Estimates from a network trained on simulations for possibly hypothetical materials

ML-r²SCAN gives Cd3Tc on Al2O3 (remark: a learned potential made the glass) a work per unit area to separate the interface without relaxation of 0.5 J m-2. ML-r²SCAN gives Ti3Pt on Al2O3 (remark: a learned potential made the glass) a work per unit area to separate the interface without relaxation of 3.4 J m-2.